Predictions of a model fitted to DFT for known or invented materials (not first-principles results)

With ML-r²SCAN+U, we obtain for VLa5SiO12 (space group P-4, No. 81) a shear modulus of 47.4 GPa.